Estimated by a model fitted to DFT

- I41/amd Mo2N(100) on Fm-3m Ni(100): ML-r2SCAN+rVV10 work of separation 3.9 J/m^2
- BaSe(100) on a NaI(110) substrate: ML-r2SCAN+rVV10 work of separation 0.3 J/m^2
- TaN(10-10) [P-6m2] on an Ag3Sn(001) substrate: ML-r2SCAN+rVV10 work of separation 1.1 J/m^2
- Cu2GeTe3(101) on a SrCl2(111) substrate: ML-r2SCAN+rVV10 (remark: this method failed a lab check: work of separation) work of separation 0.2 J/m^2
- Ni3Sn4(20-1) on a Cu3Al(100) substrate: ML-r2SCAN+rVV10 work of separation 2.3 J/m^2
- Fm-3m CaF2(110) on Pm-3m KMgH3(110): ML-r2SCAN+rVV10 work of separation 0.7 J/m^2
- Pm-3m LaPd3(111) on F-43m CuI(110): ML-r2SCAN+rVV10 (remark: this method failed a lab check: work of separation) work of separation 1.3 J/m^2
- V3B2(100) on a Na(100) substrate: ML-r2SCAN+rVV10 work of separation 1.6 J/m^2